A fitted model's guesses for real and hypothetical materials

ML-r²SCAN shifted to the HSE06 gap gives Na<sub>2</sub>TbWO<sub>4</sub>(PO<sub>4</sub>) [Ibca] a lowest photon energy with direct absorption coefficient α<sub>dir</sub> ≥ 1 μm⁻¹ of 6.58 eV.
ML-r²SCAN shifted to the HSE06 gap gives LaHf2F11 [Ibam] a lowest photon energy with direct absorption coefficient α<sub>dir</sub> ≥ 1 μm⁻¹ of 9.26 eV.
ML-r²SCAN shifted to the HSE06 gap gives Rh<sub>3</sub>Mn<sub>5</sub>F<sub>19</sub> [I4cm] a lowest photon energy with direct absorption coefficient α<sub>dir</sub> ≥ 1 μm⁻¹ of 2.09 eV.
ML-r²SCAN+rVV10 shifted to the HSE06 gap predicts that GeH<sub>16</sub>RuAu<sub>20</sub>N<sub>28</sub> [P-1] has a lowest photon energy with direct absorption coefficient α<sub>dir</sub> ≥ 1 μm⁻¹ of 1.56 eV.
ML-r²SCAN+U shifted to the HSE06 gap predicts that Ca<sub>2</sub>AuO(PO<sub>4</sub>)<sub>2</sub> [C2/c] has a lowest photon energy with direct absorption coefficient α<sub>dir</sub> ≥ 1 μm⁻¹ of 2.39 eV.
ML-r²SCAN shifted to the HSE06 gap predicts that SrTa<sub>2</sub>O<sub>3</sub>(PO<sub>4</sub>)<sub>2</sub> [R-3c] has a lowest photon energy with direct absorption coefficient α<sub>dir</sub> ≥ 1 μm⁻¹ of 4.86 eV.
ML-r²SCAN+rVV10 shifted to the HSE06 gap gives Cs<sub>32</sub>K<sub>14</sub>Rb<sub>2</sub>Sb<sub>8</sub>AsP<sub>7</sub> [Cc] a lowest photon energy with direct absorption coefficient α<sub>dir</sub> ≥ 1 μm⁻¹ of 1.19 eV.
ML-r²SCAN+rVV10 shifted to the HSE06 gap gives CsKCa<sub>2</sub>AsP [P-1] a lowest photon energy with direct absorption coefficient α<sub>dir</sub> ≥ 1 μm⁻¹ of 2.35 eV.
ML-r²SCAN+rVV10 shifted to the HSE06 gap gives Ba<sub>3</sub>AlSb<sub>3</sub> [Pnma] a lowest photon energy with direct absorption coefficient α<sub>dir</sub> ≥ 1 μm⁻¹ of 1.15 eV.
ML-r²SCAN+rVV10 shifted to the HSE06 gap predicts that C<sub>12</sub>H<sub>12</sub>ZnO<sub>6</sub> [I4<sub>1</sub>/a] has a lowest photon energy with direct absorption coefficient α<sub>dir</sub> ≥ 1 μm⁻¹ of 4.95 eV.
ML-r²SCAN shifted to the HSE06 gap predicts that Ag<sub>3</sub>(NO<sub>3</sub>)<sub>2</sub>(SCN) [P-1] has a lowest photon energy with direct absorption coefficient α<sub>dir</sub> ≥ 1 μm⁻¹ of 3.67 eV.
ML-r²SCAN shifted to the HSE06 gap predicts that Rb<sub>2</sub>B<sub>2</sub>S<sub>7</sub> [C2/c] has a lowest photon energy with direct absorption coefficient α<sub>dir</sub> ≥ 1 μm⁻¹ of 3.86 eV.
ML-r²SCAN shifted to the HSE06 gap predicts that Ba<sub>4</sub>CoO<sub>4</sub>S [P3m1] has a lowest photon energy with direct absorption coefficient α<sub>dir</sub> ≥ 1 μm⁻¹ of 3.25 eV.
ML-r²SCAN+U shifted to the HSE06 gap predicts that TlAuF<sub>4</sub> [C2/c] has a lowest photon energy with direct absorption coefficient α<sub>dir</sub> ≥ 1 μm⁻¹ of 3.31 eV.
ML-r²SCAN+U shifted to the HSE06 gap gives Na<sub>3</sub>CuF<sub>7</sub> [Cm] a lowest photon energy with direct absorption coefficient α<sub>dir</sub> ≥ 1 μm⁻¹ of 1.79 eV.
ML-r²SCAN+U shifted to the HSE06 gap gives Sr<sub>5</sub>Y<sub>8</sub>Mn<sub>4</sub>Te<sub>21</sub> [I4/m] a lowest photon energy with direct absorption coefficient α<sub>dir</sub> ≥ 1 μm⁻¹ of 2.03 eV.
ML-r²SCAN+rVV10 shifted to the HSE06 gap predicts that LiNdCl<sub>4</sub> [I4<sub>1</sub>/a] has a lowest photon energy with direct absorption coefficient α<sub>dir</sub> ≥ 1 μm⁻¹ of 6.09 eV.
ML-r²SCAN+rVV10 shifted to the HSE06 gap gives NaPbSbS<sub>3</sub> [P2<sub>1</sub>/m] a lowest photon energy with direct absorption coefficient α<sub>dir</sub> ≥ 1 μm⁻¹ of 1.85 eV.
ML-r²SCAN shifted to the HSE06 gap gives Cs3TlCr2O8 [P-3m1] a lowest photon energy with direct absorption coefficient α<sub>dir</sub> ≥ 1 μm⁻¹ of 3.79 eV.
ML-r²SCAN+rVV10 shifted to the HSE06 gap gives LaTeCl [Pnma] a lowest photon energy with direct absorption coefficient α<sub>dir</sub> ≥ 1 μm⁻¹ of 2.10 eV.
ML-r²SCAN+rVV10 shifted to the HSE06 gap predicts that LiScTe<sub>2</sub> [P-3m1] has a lowest photon energy with direct absorption coefficient α<sub>dir</sub> ≥ 1 μm⁻¹ of 2.04 eV.
ML-r²SCAN shifted to the HSE06 gap predicts that CaH<sub>2</sub>Se<sub>2</sub>O<sub>8</sub> [P2<sub>1</sub>/c] has a lowest photon energy with direct absorption coefficient α<sub>dir</sub> ≥ 1 μm⁻¹ of 6.37 eV.
ML-r²SCAN+rVV10 shifted to the HSE06 gap gives YSH [Aem2] a lowest photon energy with direct absorption coefficient α<sub>dir</sub> ≥ 1 μm⁻¹ of 2.99 eV.
ML-r²SCAN shifted to the HSE06 gap gives Ba<sub>4</sub>Ca<sub>2</sub>YLu<sub>2</sub>Nb<sub>3</sub>O<sub>18</sub> [Fm-3m] a lowest photon energy with direct absorption coefficient α<sub>dir</sub> ≥ 1 μm⁻¹ of 4.58 eV.
ML-r²SCAN shifted to the HSE06 gap predicts that Rb<sub>3</sub>BiNb<sub>2</sub>O<sub>8</sub> [P-3m1] has a lowest photon energy with direct absorption coefficient α<sub>dir</sub> ≥ 1 μm⁻¹ of 5.22 eV.
ML-r²SCAN shifted to the HSE06 gap predicts that TlHoSe2 [R-3m] has a lowest photon energy with direct absorption coefficient α<sub>dir</sub> ≥ 1 μm⁻¹ of 2.97 eV.
ML-r²SCAN shifted to the HSE06 gap predicts that Sr<sub>4</sub>Y<sub>4</sub>Se<sub>5</sub>S<sub>5</sub> [Pmma] has a lowest photon energy with direct absorption coefficient α<sub>dir</sub> ≥ 1 μm⁻¹ of 3.07 eV.
ML-r²SCAN+rVV10 shifted to the HSE06 gap gives K<sub>2</sub>PaNp<sub>2</sub>Se<sub>6</sub> [P-1] a lowest photon energy with direct absorption coefficient α<sub>dir</sub> ≥ 1 μm⁻¹ of 1.78 eV.
ML-r²SCAN+rVV10 shifted to the HSE06 gap gives Sr<sub>5</sub>P<sub>3</sub>H [P6<sub>3</sub>/mcm] a lowest photon energy with direct absorption coefficient α<sub>dir</sub> ≥ 1 μm⁻¹ of 1.82 eV.
ML-r²SCAN+rVV10 shifted to the HSE06 gap gives Li<sub>4</sub>AgCl<sub>5</sub> [P3m1] a lowest photon energy with direct absorption coefficient α<sub>dir</sub> ≥ 1 μm⁻¹ of 4.37 eV.
ML-r²SCAN shifted to the HSE06 gap predicts that BaCd<sub>2</sub>Sb<sub>2</sub> [I4<sub>1</sub>/amd] has a lowest photon energy with direct absorption coefficient α<sub>dir</sub> ≥ 1 μm⁻¹ of 1.09 eV.
ML-r²SCAN shifted to the HSE06 gap gives Ag<sub>2</sub>ZrTeO<sub>6</sub> [R-3] a lowest photon energy with direct absorption coefficient α<sub>dir</sub> ≥ 1 μm⁻¹ of 4.17 eV.